Machine-learning estimates, not calculations

Task: estimate the ML-estimated r²SCAN+rVV10 result for P-4m2 AlGaAs2(100) [zincblende (110)] on P63/mmc CaIn2P2(10-10).
Answer: work of separation W_sep 0.97 J m-2